{"formula": "In0.6875Al0.25Ga0.0625As0.5625P0.4375/In0.6875Ga0.3125As on In0.6875Al0.3125As(001)", "xc": "ML-HSE06+SOC", "remark": "this method failed a lab check", "electron barrier from the first layer into the second [eV]": -0.49}
{"formula": "Be5Au on O-terminated diamond(111)", "xc": "ML-r2SCAN with HSE06 band edges", "remark": "this method failed a lab check", "electron barrier [eV]": 2.53}
{"formula": "a-HfBaON (38.8 at.% Hf, 1.6 at.% Ba, 20.3 at.% O and 39.3 at.% N)", "xc": "ML-r2SCAN+rVV10", "remark": "a learned potential made the glass", "formation energy [eV/atom]": -2.38}
{"formula": "1L WSi2N4 contacted by NiSi2(111)", "xc": "ML-r2SCAN+rVV10 with HSE06 band edges", "remark": "this method failed a lab check", "electron barrier [eV]": 1.47}
{"formula": "Pm-3m KMgF3(110) on R-3m Sr3P2O8(01-12)", "xc": "ML-r2SCAN+rVV10 with HSE06 band edges", "valence offset (film less substrate) [eV]": -2.75}
{"formula": "Tm(0001)/InP(110)", "xc": "ML-r2SCAN+rVV10", "remark": "this method failed a lab check", "work of separation [J/m²]": 2.58}
{"formula": "Ti2Ge3Si", "sg": "Pmma, No. 51", "xc": "ML-r2SCAN", "mean linear thermal expansion at 300 K [ppm/K]": 11.1}
{"formula": "Lu2Rb2O (111)", "sg": "Pbam, No. 55", "xc": "ML-r2SCAN+rVV10", "work function [eV]": 2.38}
{"formula": "AcH2(110)/Ti3AlC2(0001)", "xc": "ML-r2SCAN+rVV10", "remark": "this method failed a lab check", "work of separation [J/m²]": 2.00}
{"formula": "Na3MnInCuHgTe5", "sg": "P3m1, No. 156", "xc": "ML-r2SCAN+rVV10", "shear modulus [GPa]": 12.1}
{"formula": "Be6ZnGe", "sg": "P4/mmm, No. 123", "xc": "ML-PBEsol", "resistivity at 300 K [μΩ cm]": 6.7}
{"formula": "Ag2HgGeTeSe3", "sg": "Cm", "case": "interstitial H", "xc": "an ML model of the study of a defect (r2SCAN+rVV10, against HSE06's band edges)", "remark": "further charges may be stable", "defect's formation energy in mid-gap, under the growth that favours it [eV]": 1.08}
{"formula": "film of YF3(010) on Cu2ZnGeTe4(001)", "xc": "ML-r2SCAN+rVV10 with HSE06 band edges", "valence offset (film less substrate) [eV]": -5.94}
{"formula": "CsLi(NO3)2", "sg": "Pc, No. 7", "xc": "ML-r2SCAN", "predicted band gap [eV]": 3.96}
{"formula": "KMgTaTe4", "sg": "R32, No. 155", "xc": "ML-HSE06", "predicted band gap [eV]": 1.67}
{"formula": "Sc5O7 (10-3)", "sg": "C2/m, No. 12", "xc": "ML-r2SCAN+rVV10", "surface energy [J/m²]": 1.48}